Estimates, from a fitted model

For each compound: ML-estimated bandgap [eV]; ML-estimated average volume per atom [Å³]; ML-estimated Young's modulus [GPa]; ML-estimated enthalpy of formation [eV/atom]
K2Mn5P4O17: 2.6 12.89 93 -2.46
LiGa₂CuSe₄: 2.1 22.3 64 -0.81
CeKS4: 2.1 25.2 46.0 -1.54
CoTa₂O₅.₈₅N₀.₀₉₆P₀.₀₀₄: 3.1 11.38 228 -2.68
Zn₀.₉₅₁Cu₀.₀₁₂Ag₀.₀₀₂₁S: 3.5 19.78 86 -1.04
Cu2.55Ag0.45NbS3Se: 2.4 21.5 60 -0.66
Ca₂NiTeO₆: 3.7 11.52 172 -2.27
TmZnAsO: 1.8 16.90 105 -2.00